{"formula": "ZrNiGa2", "sg": "P4/nmm, no. 129", "xc": "ML-r2SCAN", "average interband dielectric loss factor ε″ over the 800–2500 nm band": 35.1}